Calculated results with some random noise added

compound	case	functional	remark	kinetic barrier to long-range diffusion (along [0 0 1]) [eV]
HfO2	-5 state of Hf-site In with an adjacent Hf vacancy, monoclinic	approximate r2SCAN	The guest and the vacancy have formal charges of one sign, so they may repel, and be kept together only by the definition	2.83